ML estimates for real and hypothetical materials

the orthorhombic CrB (021)/orthorhombic GeF2 (100) contact was studied in ML-r2SCAN+rVV10 with HSE06 band edges (remark: this method failed a lab check), where its electron barrier equals 2.69 eV.